Approximate values: calculated results with some random noise added.

Using approximate hybrid DFT (HSE06), we find that the association energy for neutral pair from neutral constituents (> 0 is attractive) for a N_{O}-Zr_{Ga} pair in β-gallium(III) oxide is about 1.8 eV.
We consider Al in hcp Co at 800 K, for which the approximate DFT (r2SCAN) lowest site segregation energy ΔE_seg is about 0.02 eV.
In this work, the energy barrier for three-dimensional migration for silicon-vacancy-assisted migration of silicon-site aluminum in 3C-silicon carbide (-1 charge state) (remark: The program warned of excitonic_instability at the lowest form or on the highest hop, so an electronic state may not be the lowest; At the highest saddle the closed shell isn't the lowest electronic state; If the spin changes on the way, to 2 unpaired electrons, the barrier in r2SCAN could be as low as 4.79 eV; If the spin changes on the way, to 2 unpaired electrons, the barrier in HSE06 could be as low as 5.42 eV) at the approximate hybrid DFT (HSE06) level is about 7.03 eV.
If you need the migration energy for two-dimensional diffusion in the (0 0 1) plane for Cu migration by the interstitial mechanism in LiTaO3 (R3c, rhombohedral, charge +1), approximate DFT (r2SCAN) gives about 0.40 eV.
We report the approximate r²SCAN+rVV10 with HSE06 band edges valence band offset (PbI₂ relative to MoSi₂N₄) for MoSi2N4 on PbI2 (remark: this method failed a lab check: barrier for holes) as -0.18 eV.
In the case of Si-terminated Mo₅Si₃ (110) covered by Au (001), the work of separation from approximate r²SCAN+rVV10 is about 2.64 J/m^2.
Our approximate hybrid DFT (HSE06) estimate of the association energy for neutral pair from neutral constituents (> 0 is attractive) for a N_{O}-Y_{Ti} pair in anatase (titania) is about 1.9 eV.
For the valence band offset (MgCN₂ relative to AlInN₂) of R-3m MgCN2(11-20) on Pmc21 AlInN2(010) [wurtzite (10-10)], approximate r²SCAN+rVV10 with HSE06 band edges yields about -0.8 eV.
Result for In substituting for Al or Ga at the Al₀.₂₅Ga₀.₇₅As/GaAs(001) interface (1.56 x 10^14 cm^-2), approximate DFT (r2SCAN) level, energy at the Ga site in the seventh atomic layer of GaAs relative to the main interface site: 0.04 eV.
System: Fdd2 Au2O3(100) on R-3m YOF(0001); functional: approximate r²SCAN+rVV10 with HSE06 band edges; conduction band offset (Au₂O₃ relative to YOF): -4.00 eV.
With the approximate DFT (r2SCAN) functional, the charge-state transition level (3-/0) referenced to the VBM for Na on Sr's site next to a vacancy of Sr in tetragonal SrTiO3 (I4/mcm) (remark: sensitive to the host's soft mode; the perfect host can distort, which the reference lacks; the host may rearrange around Na_Sr–v_Sr(0)) works out to -0.18 eV.
When a V_{Cd} center in zinc-blende cadmium telluride (F4̄3m) is treated with approximate hybrid DFT (HSE06), the charge-state transition level (2-/0) under the CBM is 0.7 eV.
